Task: estimate the ML-HSE06 + SOC result for the interface of AlxGa1−xAs (x = 0.4375) with GaP1−xSbx (x = 0.125) (substrate: Ge(110)) (remark: this method failed a lab check).
Answer: conduction-band offset (GaP0.875Sb0.125 minus Al0.4375Ga0.5625As) -0.1 eV

Q: What does ML-r2SCAN+rVV10 give for the (120) surface of Mo3Mn3B8 in Pmm2?
A: The workfunction is 4.7 eV.

Q: What does ML-r2SCAN+rVV10 give for RbScTe2(10-14) in R-3m?
A: The γ_surf is 0.3 J/m2.

Task: estimate the ML model of the study of adsorption in HSE06 (starting from r2SCAN's structures) result for TiMo3N4(111) in Pm-3m.
Answer: HSE06 ΔE_ads(O) -0.8 eV

Q: What does ML-r2SCAN give for Y8Zn2S in C2/m?
A: The E_form is -0.5 eV per atom.

Q: What does ML-r2SCAN give for SrInGa2 in Pnma?
A: The compression modulus is 47 GPa.

Task: estimate the ML-r2SCAN result for Ca2NF in R-3m.
Answer: electron band mass 0.5 mₑ

Task: estimate the ML-r2SCAN result for Y4PtAg3 in Pmm2.
Answer: ħω_p 3.5 eV